Output of a DFT surrogate for known or invented materials (not first-principles results)

Calculations on non-crystalline PbO-Ta₂O₅ (28.2 mol% Ta₂O₅, balance PbO) with ML-r2SCAN meta-GGA (remark: a learned potential made the glass) yield a dielectric constant κ (static) of 21.9.
Calculations on non-crystalline ZnO-GeO₂-WO₃ (16 mol% GeO₂ and 11 mol% WO₃, balance ZnO) with ML-r2SCAN meta-GGA (remark: a learned potential made the glass) yield a dielectric constant κ (static) of 12.7.
With ML-r2SCAN meta-GGA, we obtain for non-crystalline Sb₄₆Te₃₅Ge₁₉ (remark: a learned potential made the glass) a dielectric constant κ (static) of 41.2.
With ML-r2SCAN meta-GGA, we obtain for amorphous Si73Zr19Al8 oxynitride with 72% N (remark: a learned potential made the glass) a dielectric constant κ (static) of 11.0.
Calculations on amorphous Ge24Y45Se23As8 with ML-r2SCAN meta-GGA (remark: a learned potential made the glass) yield a dielectric constant κ (static) of 19.0.
Calculations on amorphous Ge11Se44S45 with ML-r2SCAN meta-GGA (remark: a learned potential made the glass) yield a dielectric constant κ (static) of 6.22.
With ML-r2SCAN meta-GGA, we obtain for non-crystalline TiO₂-HfO₂-La₂O₃ (42.7 mol% HfO₂ and 12.4 mol% La₂O₃, balance TiO₂) (remark: a learned potential made the glass) a dielectric constant κ (static) of 23.4.
With ML-r2SCAN meta-GGA, we obtain for non-crystalline Ti₀.₈₇Hf₀.₁₃O₂ (remark: a learned potential made the glass) a dielectric constant κ (static) of 30.0.
With ML-r2SCAN meta-GGA, we obtain for non-crystalline ZnO-In₂O₃-SiO₂ (15.4 mol% SiO₂ and 9.9 mol% In₂O₃, balance ZnO) (remark: a learned potential made the glass) a dielectric constant κ (static) of 11.9.
With ML-r2SCAN meta-GGA, we obtain for non-crystalline Si₀.₂₇B₀.₁₅N₀.₄₇H₀.₁₁ (1.704 g/cc) (remark: a learned potential made the glass) a dielectric constant κ (static) of 4.92.
Calculations on amorphous Sn78Ge14Hf6In2 oxide with ML-r2SCAN meta-GGA (remark: a learned potential made the glass) yield a dielectric constant κ (static) of 14.3.
Calculations on amorphous Zn74In19Sn7 oxide with ML-r2SCAN meta-GGA (remark: a learned potential made the glass) yield a dielectric constant κ (static) of 13.7.